amorphous Ge21Si24Sb5S45Se5 by ML-r2SCAN+D3 (remark: a learned potential made the glass) => formation energy -0.33 eV/atom